# Estimates from a network trained on simulations for real and hypothetical materials

Calculations on lead(II) metasilicate (PbSiO3) (space group Pm-3m) with ML-r2SCAN yield a predicted least direct gap slope with log volume of -6.29 eV. Calculations on MnB2F2 (space group Pc) with ML-r2SCAN+rVV10 yield a predicted least direct gap slope with log volume of 0.07 eV. With ML-r2SCAN+U, we obtain for MnCdMgO4 (space group Imma) a predicted least direct gap slope with log volume of -3.34 eV. Calculations on Se14H14CdN2O5S2 (space group C2/c) with ML-r2SCAN+rVV10 yield a predicted least direct gap slope with log volume of 1.15 eV. With ML-r2SCAN, we obtain for Nd2CaO4 (space group Pnma) (remark: 4f levels left out) a predicted least direct gap slope with log volume of 1.91 eV. Calculations on Hg13H13CuBr3O3 (space group P21) with ML-r2SCAN+rVV10 yield a predicted least direct gap slope with log volume of 1.59 eV. Calculations on Ag5VO4S (space group P4/nmm) with ML-r2SCAN yield a predicted least direct gap slope with log volume of 0.30 eV. Calculations on Ba2GeSe4 (space group P21/m) with ML-r2SCAN+rVV10 yield a predicted least direct gap slope with log volume of 1.02 eV. Calculations on Rb8Co3O8 (space group C2/m) with ML-r2SCAN yield a predicted least direct gap slope with log volume of 0.26 eV. With ML-r2SCAN, we obtain for IrCuSr3O6 (space group C2/c) a predicted least direct gap slope with log volume of 0.48 eV. Calculations on C10H16Br6Y2P2 (space group Pm) with ML-r2SCAN+rVV10 yield a predicted least direct gap slope with log volume of 0.73 eV. With ML-r2SCAN, we obtain for CaSr2Li4Si2N6 (space group C2/m) a predicted least direct gap slope with log volume of -1.03 eV.